compound; theory; equilibrium interfacial distance d_0 [angstrom]
Co(0001) on HfO2(−111) (baddeleyite structure); ML-r2SCAN+rVV10; 1.49